{"formula": "Sr2LuH3O2", "sg": "Cccm", "xc": "ML-DD-r2SCANH with spin-orbit coupling", "predicted electronic band gap [eV]": 5.1}